Rough figures, taken from calculations and perturbed at random

GaAs [F-43m], Al_Ga + V_Ga complex in the -3 charge state, zinc-blende by approximate r2SCAN => migration energy (in all three dimensions) 1.73 eV
fluorite CaF2, vacancy-mediated Ti_Ca (V_Ca partner) in the 0 charge state by approximate HSE06 => diffusion barrier (in all three dimensions) 1.52 eV